Learned estimates of DFT results for materials that may not exist

crystal; space group; method; remark; result
Ba3PtP; P2_1/c; ML-r²SCAN+rVV10; -; predicted band gap Eg 0.00 eV
Si (111) with an YIn overlayer, with segregated As; -; ML-r²SCAN; -; interfacial energy γ -0.22 J/m²
Y4SeS5; Immm; ML-r²SCAN+rVV10; -; formation enthalpy -2.38 eV atom⁻¹
Sr2TaNb3Pd8; I4/mmm; ML-r²SCAN; -; resistivity ρ at 300 K 32.2 μΩ·cm
TlPt2Se3(0001) surface; P-3m1; ML-r²SCAN; -; IP 4.79 eV
Pd5B2 on α-Ga2O3(0001); -; ML-r²SCAN with HSE06 band edges; this method failed a lab check; electron Schottky barrier 1.10 eV
Rb2PtCl6; Fm-3m; ML-r²SCAN and r²SCAN+rVV10; -; static relative permittivity 5.14
SrCdHgSbAs; Cmc2_1; ML-r²SCAN+rVV10; -; elastic shear modulus 22.0 GPa